{"compound": "NaAlO(SO4)", "space_group": "C2/c", "method": "ML-r2SCAN meta-GGA", "rigidity modulus [GPa]": 56}